Approximate values: calculated results with some random noise added.

We consider MoSi2 (001)/NaI (100) (remark: this method failed a lab check: a barrier's change between two metals on one substrate), for which the approximate r²SCAN+rVV10 with HSE06 band edges hole barrier is 2.2 eV.
With exchange and correlation described by approximate r²SCAN+rVV10 with HSE06 band edges, the hole barrier for Pnma NiGe(001) on P63/mmc SrCuAs(10-10) (remark: this method failed a lab check: a barrier's change between two metals on one substrate) is about -0.46 eV.
Approximate r²SCAN+rVV10 with HSE06 band edges puts the hole barrier for hexagonal C (0001)/In2Si2O7 (110) (remark: this method failed a lab check: a barrier's change between two metals on one substrate) at about 4.54 eV.
Approximate r²SCAN+rVV10 with HSE06 band edges predicts the hole barrier for TiTc (100)/SiO2 (001) [I-42d] (remark: this method failed a lab check: a barrier's change between two metals on one substrate) to be about 5.3 eV.
Based on approximate r²SCAN with HSE06 band edges, the hole barrier for a-ZrO2 covered by crystalline HfTi, interfacial oxygen 2 nm⁻² (remark: a learned potential made the glass; doubtful) is estimated at about 4.24 eV.
If you need the hole barrier for a-HfSiO4 covered by crystalline Al3Mo (remark: a learned potential made the glass; doubtful), approximate r²SCAN with HSE06 band edges gives about 4.5 eV.
Approximate r²SCAN with HSE06 band edges | the YTe/6H-SiC (000-1) interface (remark: this method failed its lab check) | hole barrier | 0.82 eV
Method: approximate r²SCAN+rVV10 with HSE06 band edges; property: hole barrier; structure: PtSn (10-10)/MgAl2Se4 (0001) (remark: this method failed a lab check: a barrier's change between two metals on one substrate); value: 1.0 eV.
Here the hole barrier for LaSb (100)/AlInP2 (001) [zincblende (100)] (remark: this method failed a lab check: a barrier's change between two metals on one substrate) is given by approximate r²SCAN+rVV10 with HSE06 band edges as about 1.27 eV.
The hole barrier obtained with approximate r²SCAN with HSE06 band edges for Ta2Si on diamond(111) (remark: this method failed its lab check) is about 1.55 eV.
For VGe2 on diamond(111) (remark: this method failed its lab check), approximate r²SCAN with HSE06 band edges gives the hole barrier as about 1.84 eV.
